Estimates for ideal, clean interfaces

Formula & Theory & Remark & Result \\
\hline
cubic LaS(100) covered by cubic Th(100) & ML-predicted r2SCAN+rVV10 & - & work of separation per unit area 1.24 J/m^2 \\
Li₂CO₃(001)–Zn(0001) interface & ML-predicted r2SCAN+rVV10 & this method failed a lab check: a work of adhesion's change between two substrates & interface separation energy 0.28 J/m^2 \\
Li₂CO₃(001)–Co(0001) interface & ML-predicted r2SCAN+rVV10 & this method failed a lab check: a work of adhesion's change between two substrates & interface separation energy 0.42 J/m^2 \\
cubic Mo₃Ge(111) covered by cubic V₃Ge(111) & ML-predicted r2SCAN+rVV10 & - & work of separation per unit area 5.16 J/m^2 \\
MoO₂(010)–TiN(001) interface & ML-predicted r2SCAN+rVV10 & this method has passed no lab check, and failed one on pairs that react & interface separation energy 1.71 J/m^2 \\
cubic LiCl(100) covered by cubic MgAl₂O₄(100) & ML-predicted r2SCAN+rVV10 & - & work of separation per unit area 0.98 J/m^2 \\
cubic BeS(110) covered by cubic Li₂S(110) & ML-predicted r2SCAN+rVV10 & - & work of separation per unit area 0.32 J/m^2 \\
cubic CsF(100) covered by tetragonal CsAgO(110) & ML-predicted r2SCAN+rVV10 & - & work of separation per unit area 0.23 J/m^2 \\
cubic LaZn(111) covered by cubic VIr₃(100) & ML-predicted r2SCAN+rVV10 & - & work of separation per unit area 3.9 J/m^2 \\
monoclinic YNbO₄(010) covered by hexagonal Co(0001) & ML-predicted r2SCAN+rVV10 & this method failed a lab check: work of separation & work of separation per unit area 0.93 J/m^2 \\
cubic CaTe(100) covered by hexagonal LaZn₅(0001) & ML-predicted r2SCAN+rVV10 & this method failed a lab check: work of separation & work of separation per unit area 0.87 J/m^2 \\
cubic ScAuSn(110) covered by cubic ZrOS(110) & ML-predicted r2SCAN+rVV10 & - & work of separation per unit area 1.37 J/m^2 \\